| crystal | space group | method | energy at which direct absorption first reaches 10 per micrometre [eV] |
|---|---|---|---|
| K2TaSeCl5 | I4mm | ML-r2SCAN+rVV10 shifted to the HSE06 gap | 3.4 |
| Cs3 F7 Zr1 | Cm | ML-r2SCAN shifted to the HSE06 gap | 8.9 |
| Fr1 Na2 P1 | Pmmn | ML-r2SCAN+rVV10 shifted to the HSE06 gap | 2.0 |
| BS2F3 | C2/c | ML-r2SCAN+rVV10 shifted to the HSE06 gap | 3.6 |
| Ba2 Br2 N2 Si1 | P-3m1 | ML-r2SCAN shifted to the HSE06 gap | 5.1 |
| F1 H7 Hg1 Mo8 S6 | P-1 | ML-r2SCAN+rVV10 shifted to the HSE06 gap | 2.2 |
| As3 K1 Zn4 | P4/mmm | ML-r2SCAN shifted to the HSE06 gap | 2.6 |
| C₂H₅N₂Cl | Cmc2₁ | ML-r2SCAN+rVV10 shifted to the HSE06 gap | 6.6 |
| NaBa4Al2Sc8O18Br3 | P42nm | ML-r2SCAN shifted to the HSE06 gap | 6.3 |
| At1 F1 Y1 | P4/nmm | ML-r2SCAN+rVV10 shifted to the HSE06 gap | 2.1 |
| ordered Sr₀.₇₅Ca₀.₂₅Cl₂ | R-3m | ML-r2SCAN+rVV10 shifted to the HSE06 gap | 7.4 |
| Ag3 Cd1 N3 O12 Sr2 | Cmcm | ML-r2SCAN shifted to the HSE06 gap | 5.0 |
| Cl1 Cu1 Ga1 I3 | P1 | ML-r2SCAN+rVV10 shifted to the HSE06 gap | 3.7 |
| Br5 Cl5 Cs2 F2 Tl2 Zr2 | I4mm | ML-r2SCAN+rVV10 shifted to the HSE06 gap | 4.6 |
| Ga1 Sb1 Se2 Te2 | P1 | ML-r2SCAN+rVV10 shifted to the HSE06 gap | 1.8 |
| Fr7Cs7NaClF18 | C2/m | ML-r2SCAN shifted to the HSE06 gap | 6.7 |
| F8 Sn1 Zn2 | C2/m | ML-r2SCAN shifted to the HSE06 gap | 7.2 |
| C20 Cr1 Cs18 | P2₁/c | ML-r2SCAN+rVV10 shifted to the HSE06 gap | 2.7 |
| Fe1 Gd1 O6 Zn3 | R-3c | ML-r2SCAN+U shifted to the HSE06 gap | 4.0 |
| Na3PaSn2S6 | C2/m | ML-r2SCAN+rVV10 shifted to the HSE06 gap | 2.8 |
| Co1 Cs2 O8 S2 | P-1 | ML-r2SCAN shifted to the HSE06 gap | 6.6 |
| Mg1 O12 Re2 Sr4 | R-3m | ML-r2SCAN shifted to the HSE06 gap | 3.7 |
| F4 O1 Os1 Rb1 | C2/m | ML-r2SCAN+rVV10 shifted to the HSE06 gap | 2.7 |
| Ag2 K4 O1 S7 Sb2 | Pnn2 | ML-r2SCAN+rVV10 shifted to the HSE06 gap | 3.1 |
| F6 Ge1 Hf1 | Fm-3m | ML-r2SCAN shifted to the HSE06 gap | 6.4 |
| Co2 Cs3 F7 | C2 | ML-r2SCAN+U shifted to the HSE06 gap | 7.1 |
| Al1 Mo2 O8 Tl1 | P-3m1 | ML-r2SCAN shifted to the HSE06 gap | 5.4 |
| K2 La1 Te4 Y1 | P2/m | ML-r2SCAN shifted to the HSE06 gap + SOC | 2.8 |
| Nb2 Np1 O8 Rb1 | C2/m | ML-r2SCAN shifted to the HSE06 gap | 4.8 |
| Tl2MgSnTe4 | I-42m | ML-r2SCAN+rVV10 shifted to the HSE06 gap | 1.9 |
| F10 Fe3 | P-1 | ML-r2SCAN+U shifted to the HSE06 gap | 3.4 |
| Ag1 F4 Pt1 | C2/m | ML-r2SCAN shifted to the HSE06 gap | 2.4 |